| formula | symmetry | system | functional | remark | result |
|---|---|---|---|---|---|
| CaV2O6(001) surface | No. 60 | from the bulk band edges | ML-hybrid DFT (HSE06) | - | VBM depth below vacuum 8.8 eV |
| YAu on GaN(000-1) | - | - | ML-r2SCAN with HSE06 band edges | this method failed a lab check | n-type Schottky barrier height 0.5 eV |
| GeHPO3 | P-3 | at 300 K | ML-r2SCAN+rVV10 | - | κ_L (isotopically pure) 2.7 W/mK |
| MgAl3GeP5 | No. 21 | - | ML-r2SCAN+rVV10 | - | heat of formation -0.6 eV atom⁻¹ |
| a-Si–Na–O (23.9 at.% Si, 18.8 at.% Na and 57.3 at.% O) | - | - | ML-r2SCAN+rVV10 | a learned potential made the glass | mass density ρ_m 2.4 g/cm^3 |
| triclinic Ag2Mo2O7(100) surface | - | from the bulk band edges | ML-hybrid DFT (HSE06) | - | VBM depth below vacuum 7.4 eV |
| Sn2(CN2)3(0001) surface | No. 167 | - | ML-DFT (r2SCAN) | - | VBM depth below vacuum 5.8 eV |
| monolayer WSi2N4 on NbN(100) | - | - | ML-r2SCAN+rVV10 with HSE06 band edges | this method failed a lab check | n-type Schottky barrier height 0.1 eV |
| Pt3Sn(111) coating on AlF3(11−20) | - | - | ML-r2SCAN+rVV10 | this method failed a lab check | work of interfacial separation per unit area 0.3 J/m² |
| BaCr/amorphous Al2O3 gate stack | - | - | ML-DFT (r2SCAN) | a learned potential made the glass | unrelaxed W_ad 2.2 J/m² |
| Ti3C2Cl2/1L-SnSe junction | - | - | ML-r2SCAN+rVV10 | - | work per unit area to rigidly separate the interface 0.3 J/m² |
| MnSnGeO5 | Pnma | - | ML-r2SCAN and HSE06 | - | ε_s 10 |
| AgNbO3/BaSn0.75Ge0.25O3 heterojunction, strained to LaSc0.25In0.75O3 (001) | - | - | an ML model of a dielectric-dependent hybrid with spin–orbit coupling | this method failed a lab check | CBM of BaSn0.75Ge0.25O3 relative to AgNbO3 -0.7 eV |
| Au(111) on BeO(10−10) (wurtzite structure) | - | - | ML-r2SCAN+rVV10 with HSE06 band edges | - | n-type Schottky barrier height 5.9 eV |
| BaSr2SnS4 | Imma | - | ML-r2SCAN+rVV10 | - | heat of formation -1.9 eV atom⁻¹ |
| a-SiAsSbTe (atomic ratio Si:As:Sb:Te = 9:53:10:28) | - | - | ML-r2SCAN+rVV10 | a learned potential made the glass | formation energy 0.1 eV atom⁻¹ |
| AlBa/amorphous ZrO2 gate stack, with 2 interfacial O atoms per nm² | - | - | ML-DFT (r2SCAN) | a learned potential made the glass; this method failed a lab check | Φ_m,eff 3.5 eV |
| BaScPt2Pd2 | P-3m1 | - | ML-DFT (r2SCAN) | - | heat of formation -0.8 eV atom⁻¹ |
| Bi14MoS24 | P1 | interstitial Ag | an ML model of the study of a defect (r2SCAN, against HSE06's band edges) | further charges may be stable | defect formation energy at mid-gap under the most favorable growth conditions 0.0 eV |
| LuBiS3 | No. 63 | - | ML-r2SCAN+rVV10 | - | predicted energy gap 1.6 eV |
| In3ScO6 | No. 148 | native In interstitial | ML-r2SCAN with HSE06 band edges | further charges may be stable | ε(+/0) − E_v 3.5 eV |
| amorphous P2Zr2O9 on monolayer MoSe2 | - | - | ML-r2SCAN with hybrid band edges | a learned potential made the glass; this method failed a lab check | CBM of P2Zr2O9 relative to MoSe2 1.7 eV |
| Ru2SeGe | No. 65 | - | ML-DFT (r2SCAN) | - | predicted energy gap 0.0 eV |
| Be2SiSnP4 | I-42d | - | an ML model of a calculation of effective masses (r2SCAN on HSE06's structure, without spin-orbit coupling) | - | average hole effective mass 0.4 m0 |